Estimated by a model fitted to DFT

{"compound": "wurtzite ZnO", "system": "Al_Zn-Zr_Zn complex", "method": "surrogate HSE06", "binding energy for E_F pinned at the valence band's top [eV]": -0.87}
{"compound": "cubic BN", "system": "first-neighbour pair formed by a single Li atom replacing B and the Ag-on-B substitution", "method": "ML-HSE06", "neutral-state association energy [eV]": 2.12}
{"compound": "4H-SiC", "system": "1NN complex of Lu substituting for C with the S_Si substitutional defect", "method": "ML-HSE06", "neutral complex dissociation energy [eV]": 2.53}
{"compound": "α-Al2O3", "system": "extra F atom between lattice sites next to the Sn_Al substitutional defect", "method": "ML-predicted HSE06", "fixed-charge binding energy (q = +1) [eV]": 0.18}